Approximate values: calculated results with some random noise added.

Question: For interstitial Al diffusion in cubic GaSb (gallium(III) antimonide) (F-43m, zinc-blende, singly positive), what is the migration barrier (in all three dimensions) in approximate HSE06? Answer: about 1.8 eV.
In approximate HSE06, the metastable transition level below conduction band (+2/+1) associated with the In-S pair (In_Ga–S_O) in beta-gallium sesquioxide (C2/m) is about 1.89 eV.
Next is the C-Sn pair (C_O–Sn_Hf) in m-hafnium(IV) oxide, where approximate r²SCAN puts the lowest energy found relative to the nearest pair (charge -2, 4.92 Å apart) at about 0.9 eV.
This section concerns the CsS(011) (Immm)/SrHBr(001) (P4/nmm) interface, whose valence offset (film less substrate) in approximate r2SCAN+rVV10 with HSE06 band edges is about 4.3 eV.
The approximate HSE06 data give the transition level above valence band (0/-1) for the In-In pair (In_Si–In_Si) in diamond cubic elemental silicon as about 0.80 eV.
We consider the Si-vacancy pair (Si_Al–V_Al) in wurtzite aluminium nitride, for which the approximate r²SCAN transition level above valence band (-1/-2) is 1.8 eV.
Estimated binding energy (positive if they attract) (between neutral defects) for Li on Ga's site next to interstitial Be in wurtzite GaN (P63mc) (remark: Li_Ga–Be_i(0) can rearrange into a lower defect; Li_Ga–Be_i(0) is lower with its parts further apart; Li_Ga–Be_i can rearrange into a lower defect) (approximate HSE06): about 8.35 eV.
For a system consisting of the LuVO4(100) (I41/amd)/HfO2(111) (Fm-3m) interface, the approximate r2SCAN+rVV10 with HSE06 band edges conduction offset (film less substrate) is about -1.4 eV.
